Crystal, Symmetry, Case, Method, Remark, Result
Ga3LaNa6B2O12, No. 82, point defect Be_B, ML-HSE06, further charges may be stable, trap level Et − Ev (-1/0) 1.0 eV
Mn2Pr5B13, No. 63, (001)-oriented surface, ML-r2SCAN, -, workfunction 2.7 eV
NiAl (110) on rutile-type SnO2 (100), -, -, ML-r2SCAN+rVV10, this method failed a lab check, reversible work per unit area to separate the interface into two free surfaces 2.1 J/m2
Fe6YSi4, No. 166, (02-21)-oriented surface, ML-r2SCAN, -, workfunction 4.1 eV
Cd3Mg7Na10As10, No. 115, -, ML-r2SCAN+rVV10, -, enthalpy of formation -0.7 eV atom⁻¹
Mn5Ta4Ti, No. 123, -, ML-r2SCAN, -, bare plasma frequency ωpl 4.4 eV
NiAl(110) on Nb2O5(111) (B-type pentoxide structure), -, -, ML-r2SCAN+rVV10 with HSE06 band edges, -, φBn 0.4 eV
"amorphous Ti44Ni30O5H21 (at.%, density 2.303 g/cm³)", -, -, ML-r2SCAN+rVV10, a learned potential made the glass, Young's modulus of elasticity 135 GPa
bilayer NiBr2, -, -, ML-r2SCAN+rVV10, this method failed a lab check, energy per unit area required to separate the layers 0.22 J/m2
PtPd3Sr2, No. 166, (0001)-oriented surface, ML-r2SCAN, -, workfunction 2.4 eV
BL Fe2Se5, -, -, ML-r2SCAN+rVV10, this method failed a lab check, energy per unit area required to separate the layers 0.42 J/m2
SrTiO3/MoS2 monolayer heterojunction, -, -, ML-r2SCAN with hybrid band edges, a learned potential made the glass; this method failed a lab check, conduction-edge offset (SrTiO3 relative to MoS2) 3.1 eV
ordered BeSe0.5S0.5, No. 5, -, ML-HSE06, -, predicted energy gap 3.7 eV
bilayer TaSe2, -, -, ML-r2SCAN+rVV10, this method failed a lab check, energy per unit area required to separate the layers 0.36 J/m2
film of ScP on ZnO (000-1), -, -, ML-r2SCAN with HSE06 band edges, this method failed a lab check, φBn 0.2 eV
BiBa5Si6H6TeIF10, No. 143, -, ML-rev-vdW-DF2, -, enthalpy of formation -2.1 eV atom⁻¹
NaAcNbN3, C2/c, -, ML-r2SCAN, -, me* 0.7 mₑ
Ti12Au2Ga3Na, No. 10, (100)-oriented surface, an ML model of the study of adsorption in HSE06+D4 (starting from r2SCAN's structures), -, CO adsorption energy (HSE06+D4) -3.3 eV
amorphous (SiO2)0.87(Na2O)0.102(B2O3)0.028, -, -, ML-r2SCAN+rVV10, a learned potential made the glass, formation energy per atom -2.9 eV atom⁻¹
amorphous (SiO2)0.71(B2O3)0.075(ZrO2)0.161(TiO2)0.054, -, -, ML-r2SCAN with HSE06's shift, a learned potential made the glass; this method failed a lab check, predicted Tauc optical gap 5.3 eV
interface of Ga0.3125Al0.6875N with In0.125Al0.4375Ga0.4375N on a (10−10) ZnO substrate, -, -, ML-HSE06 + spin-orbit coupling, this method failed a lab check, conduction band offset ΔEc (positive if lower in Al0.6875Ga0.3125N) -0.6 eV
zirconium(IV) carbonate, No. 159, -, ML-r2SCAN+rVV10, -, me* 1.4 mₑ
calcium tungstate, No. 14, (110)-oriented surface, ML-r2SCAN+rVV10, -, ionization potential 7.4 eV
SiAs2Se7, No. 14, -, ML-r2SCAN+rVV10, -, predicted energy gap 1.5 eV
CaTi8Sn15O32, Cm, -, ML-DD-r2SCANH with spin-orbit coupling, -, predicted energy gap 2.4 eV
β-Al0.5Ga1.5O3/β-Al1.5In0.5O3 on β-Al1.25Ga0.75O3(010), -, -, an ML model of a dielectric-dependent hybrid + spin-orbit coupling, this method failed a lab check, valence band offset ΔEv (positive if lower in β-Al1.5In0.5O3) 0.3 eV
zinc telluride, No. 136, (100)-oriented surface, ML-r2SCAN+rVV10, -, ionization potential 5.6 eV
amorphous (ZrO2)0.438(TiO2)0.379(Nb2O5)0.183, -, -, ML-r2SCAN, a learned potential made the glass, total dielectric constant (electronic + ionic) 25
amorphous (Ta2O5)0.624(Na2O)0.211(ZrO2)0.165, -, -, ML-r2SCAN+rVV10, a learned potential made the glass, formation energy per atom -3.0 eV atom⁻¹
Sn4Sc3YSe4, No. 62, (110)-oriented surface, ML-r2SCAN, -, workfunction 4.1 eV
Fd-3m SrPd2(111) on Fddd TiSi2(001), -, -, ML-r2SCAN+rVV10, this method failed a lab check, work per unit area to separate the interface into two free surfaces 2.3 J/m2
film of ZrH on GaAs (100), -, -, ML-r2SCAN, -, interfacial energy γ -0.5 J/m2